Formula & Theory & Remark & Formation energy per atom (E_form) [eV atom⁻¹] \\
\hline
amorphous Ta40Zr24Co19Si17 oxide & ML-r²SCAN+rVV10 & a learned potential made the glass & -3.02 \\
glassy CoBaSiB (atomic ratio Co:Ba:Si:B = 37:13:36:14) & ML-r2SCAN meta-GGA & a learned potential made the glass & -0.23 \\
glassy Sc–Al–O–N (29.9 at.% Sc, 15.4 at.% Al, 27.9 at.% O and 26.8 at.% N) & ML-r²SCAN+rVV10 & a learned potential made the glass & -2.58 \\
glassy Zr–Zn–Ti–O (16 at.% Zr, 11.9 at.% Zn, 9.3 at.% Ti and 62.7 at.% O) & ML-r²SCAN+rVV10 & a learned potential made the glass & -3.07 \\